Values estimated by a neural network for possibly hypothetical materials (not calculations)

ML-DFT-HSE06 run on Cd2Al2Te5 (space group P-3m1) finished: electronic permittivity = 7.85
ML-HSE06 with spin–orbit coupling run on Si–SiGe (Ge fraction 0.90625) heterointerface on Si0.625Ge0.375(001) (remark: this method failed a lab check) finished: electron barrier from the first layer into the second = 0.58 eV
ML-r2SCAN+rVV10 run on rhombohedral AlF3(01-12)/trigonal SrZn2As2(0001) interface (remark: this method failed a lab check) finished: work of separation = 0.30 J/m²
ML-RPBE run on ZrTiSb2 (space group P-3m1), (0001) surface finished: adsorption energy of N by RPBE = -1.71 eV
ML-HSE06 with spin–orbit coupling run on InP/In0.9375Ga0.0625P on GaAs(001) (remark: this method failed a lab check) finished: hole barrier from the first layer into the second = 0.02 eV
ML-DFT-r2SCAN run on intermetallic Nd3Tl5 (space group Cmcm) finished: formation energy = -0.50 eV/atom
ML-r2SCAN with HSE06 band edges run on CuMgSi2O6 (space group C2/c), magnesium antisite on the copper site (Mg_Cu), in the growth regime where the defect forms most readily (remark: further charges may be stable) finished: formation energy with Fermi level in mid gap = 0.77 eV
ML-DFT-r2SCAN run on amorphous Mg52N16C19H13 at 2.429 g/cm³ (remark: a learned potential made the glass) finished: static dielectric constant = 12.6
ML-r2SCAN+rVV10 run on amorphous ZrO2–HfO2–WO3 (77 mol% ZrO2, 14 mol% HfO2, 9 mol% WO3) (remark: a learned potential made the glass) finished: density = 6.21 g/cm³
ML-DFT-r2SCAN run on LiTmMo2O8 (lithium thulium molybdenum oxide) (space group P2/c), (100)-oriented surface (remark: 4f levels left out) finished: ionization potential = 7.69 eV
ML-r2SCAN+rVV10 with HSE06 band edges run on P213 RuSi(110) on P213 FeSi(110) finished: valence offset (film less substrate) = 0.47 eV
ML-DFT-HSE06 run on amorphous Al2O3–SiO2–Y2O3 (59.8 mol% Al2O3, 36.1 mol% SiO2, 4.1 mol% Y2O3) (remark: a learned potential made the glass) finished: predicted gap with tail states = 5.45 eV